{"formula": "C20H20I3Bi4O2Re", "sg": "P-1", "xc": "ML-HSE06", "predicted band gap [eV]": 2.29}